Estimates for ideal, clean interfaces

compound, functional, ideal work of separation (W_sep) [J m-2]
PdHg(101) (P4/mmm)/ZrTe2(0001) (P-3m1) interface, estimated r²SCAN+rVV10, 0.8